Estimated by a model fitted to DFT

[estimated HSE06] m-ZrO2, O at an interstitial site and interstitial Fe side by side: complex binding energy for total charge +4 = -0.3 eV
[ML-predicted HSE] 3C-SiC (F-43m), Be on C's site next to vanadium (V, which isn't a vacancy) on Si's site: E_bind for (Be_{C}–vanadium_{Si})⁰ formed from Be_{C}⁻ + vanadium_{Si}⁺ (positive means attraction) = 1.66 eV